Crystal & Symmetry & Case & Theory & Remark & Result \\
\hline
amorphous As91Al9 oxide & - & - & ML-r²SCAN+rVV10 & a learned potential made the glass & material density 4.0 g cm⁻³ \\
rhombohedral Na$_6$Au$_2$Zn & R$\bar{3}$m, #166 & Zn–Au exchange defect, charge: 0 & ML-r²SCAN & - & defect formation energy E$_{form}$ of a closely spaced antisite pair 0.3 eV \\
triclinic RaSiP$_2$ & P$\bar{1}$, #2 & Si vacancy (VSi) & ML-HSE06 & further charges may be stable & (0/-1) level relative to the valence band maximum 1.3 eV \\
monoclinic Rh$_4$SnPb(210) & P2$_1$/m, #11 & - & ML-RPBE & - & E$_{ad}$ of S using RPBE -1.5 eV \\